Properties predicted by machine learning for materials that may not exist:

* triclinic MnSeAuAl (space group P-1, No. 2): ML-r2SCAN meta-GGA R(450 nm) 38 %
* orthorhombic TiMn6Al6 (space group Imm2, No. 44): ML-r2SCAN meta-GGA R(450 nm) 51 %
* rhombohedral SrRuAg2Au4 (space group R-3m, No. 166): ML-r2SCAN meta-GGA R(450 nm) 58 %
* rhombohedral BaScPdAu (space group R3m, No. 160): ML-r2SCAN meta-GGA R(450 nm) 38 %
* tetragonal MoRhPd2 (space group P4mm, No. 99): ML-r2SCAN meta-GGA R(450 nm) 67 %
* BaNbTeO6 (space group P-31c): ML-r2SCAN meta-GGA R(450 nm) 15 %
* orthorhombic Y4Pt2BrCl (space group C222, No. 21): ML-r2SCAN meta-GGA R(450 nm) 31 %
* Mg3InN (space group Pm-3m): ML-r2SCAN meta-GGA R(450 nm) 37 %
* trigonal Ba2La4In3RhAu3 (space group P-3, No. 147): ML-r2SCAN meta-GGA R(450 nm) 46 %
* Hf2NiSi3 (space group Fmmm): ML-r2SCAN meta-GGA R(450 nm) 48 %
* PdTeCl (space group Imm2): ML-r2SCAN+rVV10 R(450 nm) 44 %
* YMg5Co2 (space group Immm): ML-r2SCAN meta-GGA R(450 nm) 64 %
* rhombohedral Ca2MgGe9 (space group R-3m, No. 166): ML-r2SCAN meta-GGA R(450 nm) 57 %
* hexagonal TaNi14Bi2WSe4 (space group P-62m, No. 189): ML-r2SCAN meta-GGA R(450 nm) 51 %
* orthorhombic La2MgPd2Zn (space group Ibam, No. 72): ML-r2SCAN meta-GGA R(450 nm) 49 %
* tetragonal Nb3VMo2 (space group P4/mmm, No. 123): ML-r2SCAN meta-GGA R(450 nm) 56 %
* tetragonal TaInAl2 (space group I4/mmm, No. 139): ML-r2SCAN meta-GGA R(450 nm) 57 %
* Ba2TaCo3B4 (space group P-6): ML-r2SCAN meta-GGA R(450 nm) 43 %
* HfInSn (space group P63mc): ML-r2SCAN meta-GGA R(450 nm) 55 %
* ErPt2Si (space group Pnma): ML-r2SCAN meta-GGA R(450 nm) 48 %
* tetragonal Sr2CuGa7 (space group P4mm, No. 99): ML-r2SCAN meta-GGA R(450 nm) 59 %
* tetragonal Sc3RhGe2 (space group P4/mmm, No. 123): ML-r2SCAN meta-GGA R(450 nm) 49 %
* tetragonal CaPr2 (space group I4/mmm, No. 139): ML-r2SCAN meta-GGA R(450 nm) 60 %
* tetragonal PdSiZnGa (space group I4/mmm, No. 139): ML-r2SCAN meta-GGA R(450 nm) 63 %
* orthorhombic Ca8Co2H24Pd3Rh2 (space group Amm2, No. 38): ML-r2SCAN meta-GGA R(450 nm) 27 %
* tetragonal Zr2Ru5GeGa2 (space group P4/mbm, No. 127): ML-r2SCAN meta-GGA R(450 nm) 50 %
* rhombohedral Zr2InBa (space group R3m, No. 160): ML-r2SCAN meta-GGA R(450 nm) 50 %
* AlPdCu (space group P-6m2): ML-r2SCAN meta-GGA R(450 nm) 48 %
* trigonal Pu2(CN2)N2 (space group P-3m1, No. 164): ML-r2SCAN meta-GGA R(450 nm) 19 %
* orthorhombic Ba2CaSnO (space group Imma, No. 74): ML-r2SCAN+rVV10 R(450 nm) 36 %
* tetragonal BaY7Al4Cu8 (space group P42/mmc, No. 131): ML-r2SCAN meta-GGA R(450 nm) 48 %
* monoclinic La3ScSb4 (space group P2/c, No. 13): ML-r2SCAN+rVV10 R(450 nm) 40 %